These calculated values have been blurred a little, so none is exact

{"compound": "monoclinic HfO2", "space_group": "P21/c", "system": "C atom occupying an O lattice site neighboring a La atom occupying a Hf lattice site", "method": "approximate HSE06", "ε(2-/1-) − Ev [eV]": 3.74}
{"compound": "alpha-Al2O3", "space_group": "R-3c", "system": "C on Al's site next to N on O's site", "method": "approximate HSE06", "ε(3-/2-) − Ev [eV]": 7.66}
{"compound": "β-N4Si3", "system": "Si vacancy neighboring an O interstitial defect", "method": "approximate HSE06", "remark": "v_Si–O_i(+2) can rearrange into a lower defect; v_Si–O_i can rearrange into a lower defect", "ε(2+/3+) − Ev [eV]": -0.07}
{"compound": "monoclinic ordered Hf0.5Zr0.5O2", "space_group": "Pc", "system": "Mg atom occupying a Hf lattice site neighboring an Y atom occupying a Hf lattice site, alloy with ordered site occupancy", "method": "approximate HSE06", "remark": "Mg_Hf–Y_Hf can rearrange into a lower defect", "ε(1-/0) − Ev [eV]": 1.05}
{"compound": "monoclinic O2Zr", "space_group": "P21/c", "system": "Al atom occupying a Zr lattice site neighboring a C atom occupying an O lattice site", "method": "approximate HSE06", "ε(1+/2+) − Ev [eV]": 3.51}
{"compound": "cubic O3Y2", "space_group": "Ia-3", "system": "Ca atom occupying an Y lattice site neighboring a Si atom occupying an Y lattice site", "method": "approximate HSE06", "ε(0/1+) − Ev [eV]": 0.89}
{"compound": "diamond (C)", "system": "S on a lattice site neighboring Sn on a lattice site", "method": "approximate HSE06", "remark": "S_C–Sn_C(0) has rearranged away from the named sites; the host may rearrange around S_C–Sn_C(0); S_C–Sn_C(0) may not be converged", "ε(0/1+) − Ev [eV]": 2.95}
{"compound": "zinc-blende GaAs", "space_group": "F-43m", "system": "As on Ga's site next to a vacancy of Ga", "method": "approximate HSE06", "remark": "As_Ga–v_Ga(+1) can rearrange into a lower defect; As_Ga–v_Ga can rearrange into a lower defect", "ε(0/1+) − Ev [eV]": -0.08}